1. ZnGa$_{2}$O$_{4}$ (110) in Fd$\bar{3}$m, from the bulk band edges: ML-r2SCAN ionization energy 7.41 eV